ML-DFT-r2SCAN predicts that the (115) surface plane of tetragonal Bi2DyO4I in No. 123 (from the bulk band edges) (remark: 4f levels left out) has an ionization potential (IP) of 5.85 eV.